monoclinic Cr2Li2Se5Sr (space group #13), (010) facet by an ML model of the study of adsorption in HSE06+D4 (starting from r2SCAN+rVV10's structures) -> adsorption energy of O by HSE06+D4 0.82 eV
amorphous Al0.5Tb0.5O0.33N0.78 on GaN by ML-r2SCAN with hybrid band edges (remark: a learned potential made the glass; this method failed a lab check; 4f levels left out) -> electron barrier 0.78 eV